Machine-learning estimates (not first-principles results).

ML-DFT-r2SCAN run on Sr2CuMn2 in Immm, orthorhombic finished: states at the Fermi level = 0.59 per eV per atom
ML-DFT-r2SCAN run on VTePd in Cmc21, orthorhombic finished: reflectance (633 nm) = 45 %
ML-DFT-r2SCAN run on BeGe2Sb2 in C2/m, monoclinic finished: density = 5.3 g/cm³
ML-DFT-r2SCAN run on RbK2Ag3P2 in R-3m, rhombohedral finished: electron mass (along c) = 0.7 m_e
ML-DFT-r2SCAN run on NiAs2 in I4/mmm, tetragonal finished: absorption of a small sphere in water (400 to 700 nm) = 11 μm²/μm³
ML-DFT-r2SCAN run on Ni3Cu3Zn2 in Pmmm, orthorhombic finished: size of the spin polarisation at Fermi level = 15 %
ML-DFT-r2SCAN run on SiZrAu2Zn2 in P-3m1, trigonal finished: daylight through a 10 nm film = 22 %
ML-r²SCAN + spin-orbit coupling run on LuP3O9 in P-3c1, trigonal finished: conduction spin splitting coefficient α = 0.000 eV Å